Machine-learning estimates, not calculations

| compound | space group | system | theory | remark | result |
|---|---|---|---|---|---|
| wurtzite GaN | P6_3mc | Ca–Ge defect pair (Ca(Ga)–Ge(Ga)) | surrogate HSE06 | - | binding energy (positive if they attract) (between neutral defects) 3.27 eV |
| Y2O3 | Ia-3 | interstitial Cl diffusion, bixbyite, charge state -1 | estimated HSE06 | - | migration barrier 1.52 eV |
| ZrO2 | P4_2/nmc | diffusion of O-site Cl via O vacancies, tetragonal, charge state +1 | ML-r2SCAN | - | migration barrier 2.51 eV |
| romarchite (SnO) | - | F–Li defect pair (F(O)–Li(Sn)) | ML-estimated HSE06 | - | binding energy (positive if they attract) (between neutral defects) 1.12 eV |
| m-HfO2 | - | La–Se defect pair (La(Hf)–Se(O)) | ML-HSE06 | - | binding energy (positive if they attract) (between neutral defects) 1.62 eV |
| β-Si3N4 | P6_3/m | Br–Ti defect pair (Br(N)–Ti(Si)) | ML-predicted HSE06 | shallow levels aren't counted | transition level above valence band (+1/0) 3.27 eV |
| zircon-type ZrSiO4 | - | Cr–Zr defect pair (Cr(i)–Zr(i)) | ML-HSE06 | shallow levels aren't counted | transition level above valence band (+1/0) 5 eV |
| tetragonal SrTiO3 | - | Be–Cd defect pair (Be(Ti)–Cd(Sr)) | ML-predicted HSE06 | - | binding energy (positive if they attract) (Fermi level at mid-gap) 0.04 eV |